Surrogate-model predictions

silicon (Si), As on a lattice site paired with a Cr interstitial; estimated HSE06; binding energy for neutral defects (positive means attraction) 0.16 eV